Estimates for ideal, clean interfaces

Within ML-r²SCAN+rVV10, Ni3Sn4(100) (C2/m) grown on TiB2(10-11) (P6/mmm) is found to have an ideal work of separation of 3.24 J m-2. I4/mcm Hf2Ge(211) on P-3m1 PdTe2(0001) was studied in ML-r²SCAN+rVV10, where its ideal work of separation equals 1.88 J m-2. Within ML-r²SCAN+rVV10, Co2MnGa(110) (Fm-3m) grown on InGaO3(11-20) (P63/mmc) (remark: this method failed a lab check: work of separation) is found to have an ideal work of separation of 2.08 J m-2. VTc(111) (Pm-3m) grown on Te(10-10) (P3121) was studied in ML-r²SCAN+rVV10 (remark: this method failed a lab check: work of separation), where its ideal work of separation equals 3.18 J m-2. Within ML-r²SCAN+rVV10, Pd2Si(11-21) (P-62m) grown on V(110) (Im-3m) is found to have an ideal work of separation of 4.35 J m-2. Within ML-r²SCAN+rVV10, HfSi(001) (Pnma) grown on Ir3Si(101) (I4/mcm) is found to have an ideal work of separation of 3.95 J m-2. WSi2(001) (I4/mmm) grown on LuPd(111) (Pm-3m) was studied in ML-r²SCAN+rVV10, where its ideal work of separation equals 3.06 J m-2. MgAu(100) (Pm-3m) grown on SrMg(100) (Pm-3m) was studied in ML-r²SCAN+rVV10, where its ideal work of separation equals 2.46 J m-2. Ba3V2O8(01-12) (R-3m) grown on PrScO3(100) (Pnma) was studied in ML-r²SCAN+rVV10, where its ideal work of separation equals 1.23 J m-2. Ag(111) on VC(110) (rock salt structure) was studied in ML-r²SCAN+rVV10 (remark: this method has passed no lab check, and failed one on pairs that react), where its ideal work of separation equals 2.49 J m-2. Within ML-r²SCAN+rVV10, Ce(111) on B-ended TiB2(0001) (aluminium diboride structure) (remark: this method has passed no lab check, and failed one on pairs that react) is found to have an ideal work of separation of 4.98 J m-2. YScO3(001) (Pnma) grown on InGaSb2(100) (P-4m2) [zincblende (110)] was studied in ML-r²SCAN+rVV10, where its ideal work of separation equals 0.76 J m-2. Within ML-r²SCAN+rVV10, Ta5N6(0001) (P63/mcm) grown on Na2O(111) (Fm-3m) (remark: this method failed a lab check: work of separation) is found to have an ideal work of separation of 1.11 J m-2. ZnSe2(100) (Pa-3) grown on BaHCl(001) (P4/nmm) was studied in ML-r²SCAN+rVV10, where its ideal work of separation equals 0.43 J m-2. Within ML-r²SCAN+rVV10, Fd-3m MgAl2O4(100) on R-3m Ba2NF(10-14) is found to have an ideal work of separation of 1.84 J m-2. Au(110) (Fm-3m) grown on TiGa3(001) (I4/mmm) was studied in ML-r²SCAN+rVV10, where its ideal work of separation equals 2.67 J m-2.